Crystal; Space group; Functional; Result
monoclinic UCl3·6H2O; P2/c; ML-DFT-r2SCAN; birefringence Δn 0.053
C14H10HgN12S2; P21/c; ML-r2SCAN+rVV10; Young modulus 15.8 GPa